Estimates from a network trained on simulations for possibly hypothetical materials (not calculations)

Calculations on a (010)-oriented surface of Pr2Co5B2 in Cmcm, orthorhombic with ML-RPBE yield an adsorption energy of atomic nitrogen at the GGA-RPBE level of -1.31 eV.
Calculations on a (010)-oriented surface of Ge2Bi4Sb2S13 in P1, triclinic with ML-DFT-r2SCAN yield a DFT-r2SCAN adsorption energy of atomic hydrogen of 0.34 eV.
Calculations on a (100)-oriented surface of DyFe2SiRh in Pna21, orthorhombic with ML-DFT-r2SCAN yield a DFT-r2SCAN adsorption energy of atomic hydrogen of -0.87 eV.
With an ML model of the study of adsorption in HSE06 (starting from r2SCAN's structures), we obtain for a (001)-oriented surface of IrPt2 in P4/nmm, tetragonal a HSE06 ΔE_ads(H) of -0.57 eV.
Calculations on a (01-11)-oriented surface of Ta3Co8Al in P3m1, trigonal with ML-BEEF-vdW, on RPBE's structures yield a H adsorption energy (BEEF-vdW) of -0.67 eV.
Calculations on a (011)-oriented surface of Mg2BiN in Imma, orthorhombic with ML-RPBE yield an adsorption energy of OH calculated with the RPBE functional of -1.10 eV.
Calculations on a (110)-oriented surface of MgTiIn2 in P4/mmm, tetragonal with ML-BEEF-vdW, on RPBE's structures yield a H adsorption energy (BEEF-vdW) of -0.31 eV.
Calculations on a (0001)-oriented surface of SrMg4Zn12NiAg in P3m1, trigonal with ML-RPBE yield an adsorption energy of atomic oxygen at the GGA-RPBE level of -0.89 eV.